Sr2MgTeO6 [R-3m] by ML-r2SCAN+rVV10 and r2SCAN => hole Frohlich coupling 5.2
Ni2BeTeO6 [R3] by ML-r2SCAN => hole Frohlich coupling 4.4
TlCdAgS2 [Pcca] by ML-r2SCAN+rVV10 and r2SCAN => hole Frohlich coupling 2.18
PdPbO4 [C2/m] by ML-r2SCAN+rVV10 and r2SCAN => hole Frohlich coupling 1.73
Ba3RaSn12O16 [P-62c] by ML-r2SCAN => hole Frohlich coupling 2.58
K3Sr2Ag9F16 [P321] by ML-r2SCAN => hole Frohlich coupling 11.2
Rb2La3CuTe2O4 [P-1] by ML-r2SCAN => hole Frohlich coupling 3.5
CsAl2P2 [R-3m] by ML-r2SCAN => hole Frohlich coupling 1.02
Sn3ZrO8 [P-1] by ML-r2SCAN => hole Frohlich coupling 3.8
Y2Zr2O5S2 [P-1] by ML-r2SCAN => hole Frohlich coupling 2.25
AgTiNbO5 [P21/m] by ML-r2SCAN => hole Frohlich coupling 5.8
Na2RuH6 [Fm-3m] by ML-r2SCAN => hole Frohlich coupling 9.4
AgPd(BF4)F2 [P1] by ML-r2SCAN => hole Frohlich coupling 9.8
CsTa(AsO4)2 [C2/m] by ML-r2SCAN => hole Frohlich coupling 9.5
Sr2BeP2 [Cmc21] by ML-r2SCAN+rVV10 and r2SCAN => hole Frohlich coupling 1.06
Ba3SeO2 [Immm] by ML-r2SCAN+rVV10 and r2SCAN => hole Frohlich coupling 3.9